{"compound": "Ni(111) on LaInO3(001) (orthorhombic perovskite structure)", "method": "ML-r2SCAN+rVV10 with HSE06 band edges", "electron injection barrier [eV]": 1.58}
{"compound": "monolayer SnS on TiS2", "method": "ML-r2SCAN+rVV10", "unrelaxed work of adhesion [J/m²]": 0.40}
{"compound": "trigonal Ag5B3Ga2Mg6S16", "space_group": "P-3", "system": "S-on-Mg antisite", "method": "ML-HSE06", "remark": "further charges may be stable", "ε(+/0) − Ev [eV]": 0.48}
{"compound": "orthorhombic YPd2Ge (yttrium palladium germanide)", "space_group": "Immm", "method": "ML-r²SCAN", "ωp [eV]": 3.46}
{"compound": "Ti3Cu4 on AlN(0001)", "method": "ML-r²SCAN", "areal energy density of the interface [J/m²]": 1.79}
{"compound": "hexagonal Ba2Co6P7Rh6", "space_group": "P-6", "method": "ML-r²SCAN", "compression modulus [GPa]": 162}
{"compound": "melt-quenched amorphous Si17.9Mg11Ti5.1Ta2.6O63.4", "method": "ML-HSE06", "remark": "a learned potential made the glass", "predicted band gap including tail states [eV]": 4.55}
{"compound": "orthorhombic C4Si3V", "space_group": "Cmmm", "method": "ML-r²SCAN", "intrinsic resistivity at 300 K [uOhm cm]": 35.2}
{"compound": "Cu3Au (111)/LaScO3 (100) interface", "method": "ML-r2SCAN+rVV10", "remark": "this method failed a lab check", "work of separation [J/m²]": 1.12}
{"compound": "tetragonal intermetallic YHf2", "space_group": "P4/nmm", "system": "(1 1 1)-oriented surface", "method": "ML-r2SCAN+rVV10", "surface formation energy [J/m²]": 1.67}
{"compound": "orthorhombic Cd2STe2Zn", "space_group": "Cmc21", "system": "(1 3 0)-oriented surface", "method": "ML-r2SCAN+rVV10", "surface formation energy [J/m²]": 0.40}
{"compound": "ML GaS supported on Rh (100)", "method": "ML-r2SCAN+rVV10 with HSE06 band edges", "remark": "this method failed a lab check", "electron injection barrier [eV]": 1.05}
{"compound": "orthorhombic AgAlSeTe", "space_group": "I212121", "system": "(0 1 2)-oriented surface", "method": "ML-r²SCAN", "surface formation energy [J/m²]": 0.38}
{"compound": "hexagonal intermetallic Ca2Sn", "space_group": "P-62m", "method": "ML-r²SCAN", "predicted bandgap [eV]": 0.03}
{"compound": "Pt (111)/Al2SiO5 (001) interface", "method": "ML-r2SCAN+rVV10 with HSE06 band edges", "electron injection barrier [eV]": 4.39}
{"compound": "monoclinic Mg3Ti2Co4Si5 (magnesium titanium cobalt silicide)", "space_group": "P2/m", "method": "ML-r²SCAN", "remark": "without LO-TO splitting", "maximum zone-center phonon frequency (no LO-TO splitting) [cm-1]": 454}
{"compound": "tetragonal Al", "space_group": "I4/mmm", "system": "dilute Sc impurity", "method": "ML-r²SCAN", "solution energy referenced to the solute's elemental chemical potential [eV]": -1.25}
{"compound": "orthorhombic BaCa2Mg3O24S6", "space_group": "P212121", "method": "ML-r²SCAN", "CBM effective mass [mₑ]": 0.56}
{"compound": "melt-quenched amorphous germanium-silicon-selenium-sulfur (9 at.% Ge, 21 at.% Si, 41 at.% Se and 29 at.% S)", "method": "ML-r2SCAN+D3", "remark": "a learned potential made the glass", "formation energy E_f [eV atom⁻¹]": -0.38}
{"compound": "cubic BaCeP2 (barium cerium phosphide)", "space_group": "Fd-3m", "method": "ML-r2SCAN+rVV10", "CBM effective mass [mₑ]": 15.5}
{"compound": "a-ZrO2 covered by crystalline NbZr", "method": "ML-r²SCAN", "remark": "a learned potential made the glass", "unrelaxed W_sep [J/m²]": 3.96}
{"compound": "tetragonal CsGeTe5Tl", "space_group": "I4/mcm", "method": "ML-HSE06", "predicted bandgap [eV]": 0.57}
{"compound": "tetragonal Ag8Ga10Hf3In2Ta3", "space_group": "P4/mmm", "method": "ML-r²SCAN", "E_f [eV atom⁻¹]": -0.17}
{"compound": "Pb2MnTaO6", "space_group": "C2/m", "method": "ML-HSE06", "E_f [eV atom⁻¹]": -1.98}